# Values estimated by a neural network for real and hypothetical materials

Nb2PdAl3 in P4/mmm | ML-rev-vdW-DF2 | formation energy from the elements: -0.51 eV per atom
In<sub>2</sub>W<sub>2</sub>O<sub>9</sub> in Pbam | ML-r²SCAN+U | formation energy from the elements: -2.07 eV per atom
CsKMgF<sub>4</sub> in I4mm | ML-r2SCAN | formation energy from the elements: -3.35 eV per atom
Ba12Fe5Ga in P-62c | ML-r²SCAN+rVV10 | formation energy from the elements: 0.14 eV per atom
Y2AgIn3Zn4 in P-4m2 | ML-r2SCAN | formation energy from the elements: -0.33 eV per atom
Hf<sub>4</sub>BCS<sub>2</sub> in P2/m | ML-r2SCAN | formation energy from the elements: -1.35 eV per atom
Ba3CaSb2O9 in P21/c | ML-r2SCAN | formation energy from the elements: -2.61 eV per atom
MgCoS2 in P21/m | ML-rev-vdW-DF2 | formation energy from the elements: -0.87 eV per atom
Ca<sub>2</sub>Mg<sub>5</sub>F<sub>3</sub> in P-4m2 | ML-r2SCAN | formation energy from the elements: -1.76 eV per atom
Mg<sub>2</sub>In<sub>9</sub>Sn in P4/mmm | ML-r2SCAN | formation energy from the elements: -0.01 eV per atom
CaScAsS in R3m | ML-r2SCAN | formation energy from the elements: -1.94 eV per atom
C<sub>9</sub>H<sub>4</sub>BrPS<sub>3</sub> in C2/c | ML-r²SCAN+rVV10 | formation energy from the elements: 0.09 eV per atom
RbYTe<sub>4</sub> in P4/nbm | ML-r²SCAN+rVV10 | formation energy from the elements: -1.11 eV per atom
vanadium monoselenide in Imm2 | ML-r2SCAN | formation energy from the elements: -0.93 eV per atom
Y<sub>2</sub>Fe<sub>3</sub>Zn in P4/mmm | ML-r2SCAN | formation energy from the elements: 0.07 eV per atom
Na<sub>6</sub>InAg<sub>2</sub>SbS<sub>8</sub> in P-1 | ML-HSE06+D3 | formation energy from the elements: -0.84 eV per atom
GaSbSeS<sub>2</sub> in Cmc2<sub>1</sub> | ML-r2SCAN | formation energy from the elements: -0.52 eV per atom
K2P3SbO11 in P1 | ML-r2SCAN | formation energy from the elements: -2.26 eV per atom
Tl<sub>2</sub>SeOF<sub>4</sub> in Cmcm | ML-r²SCAN+rVV10 | formation energy from the elements: -1.75 eV per atom
Mg<sub>3</sub>Ca<sub>2</sub>Pt in P4/mmm | ML-r2SCAN | formation energy from the elements: -0.40 eV per atom
Sr<sub>7</sub>LaAg<sub>4</sub>Sb<sub>16</sub>Ru<sub>12</sub> in P-4m2 | ML-r2SCAN | formation energy from the elements: -0.51 eV per atom
NiRhIr2 in Pmm2 | ML-r2SCAN | formation energy from the elements: 0.01 eV per atom
C<sub>20</sub>H<sub>24</sub>F<sub>6</sub>Ca<sub>2</sub> in P-1 | ML-r²SCAN+rVV10 | formation energy from the elements: -0.56 eV per atom
Cr<sub>4</sub>AlGeC<sub>2</sub> in Ima2 | ML-r2SCAN | formation energy from the elements: -0.06 eV per atom